Learned estimates of DFT results (not simulated directly)

ML-r²SCAN+rVV10 run on Rb2NiCl4·2H2O (P42/mnm) finished: formation energy = -1.43 eV per atom